Surrogate-model predictions

ML-estimated r²SCAN+rVV10 gives orthorhombic Sn₂S₃(101) on top of cubic GaP(110) a work of separation per unit area of 0.36 J/m².

ML-estimated r²SCAN+rVV10 gives orthorhombic PtO₂(110) on top of PbFCl-type BaHCl(001) a work of separation per unit area of 0.96 J/m².

ML-estimated r²SCAN+rVV10 gives hexagonal K₃Bi(0001) on top of SnSe(100) (Pnma) a work of separation per unit area of 0.42 J/m².

ML-estimated r²SCAN+rVV10 predicts that cubic YPt₃(111) on top of β-K₂SO₄(100) (remark: this method failed a lab check: work of separation) has a work of separation per unit area of 0.86 J/m².